Machine-learning estimates, not calculations

With ML-estimated r2SCAN, we obtain for interstitial Re (Re_i) diffusion in YF3 (Pnma, no. 62) (orthorhombic, charge state +2) a migration barrier of 1.93 eV.